Estimates, from a fitted model

# ML-estimated band gap [eV]; ML-estimated thermal conductivity κ [W/mK]
Zn₀.₀₈Hg₀.₉₂Te = 0.14 1.02
Al₀.₉₅In₀.₀₅N = 5.43 30.4
NaNdB₄S₈ = 2.86 1.61
Nd₁₀Se₁₃.₉₆S₀.₀₄O = 2.00 1.11
orthorhombic BaBe₂Sb₂ [Pnma, orthorhombic] = 0.60 3.82
Ge₃.₉₇Sn₀.₀₃P₃ = 1.05 4.08
Ga₈S₁.₉Te₁₃.₁ = 1.15 1.05
RbTa₃(WO₆)₂ = 1.94 3.26
NaPr0.8Sm0.2P2S6 = 2.71 0.84
Cs₃YbS₃ = 2.71 0.76
Cs₂SnI₅.₂₉Cl₀.₇₁ = 1.32 0.371
BaSbTl = 0.37 0.86
Tl₀.₉Ag₀.₁LiTe₂ = 0.47 0.55
Mo0.98Nb0.02O3 = 2.71 5.4
Dy2.97Tb0.03GaS6 = 2.78 1.58
Tl₀.₈In₀.₉Sn₀.₁Se₂ = 1.74 0.463
Sr₇.₉₀₇Ca₀.₁Ge₂.₀₄₃Bi₇.₉₄₉Se₂₄ = 0.70 0.467
SbS₀.₉O₀.₁I = 1.88 0.80
CdTl₂GeSe₄ = 1.46 0.452
HfSeTe = 0.47 2.97
Cd₀.₀₅Ga₀.₉₅Sb₀.₉Te₀.₁ = 0.75 6.2
GeTe0.3Se0.7 = 0.70 0.90
ZnPSe2S = 2.63 1.98
Rb₀.₀₆K₅.₉₄O₉S₂ = 5.62 1.15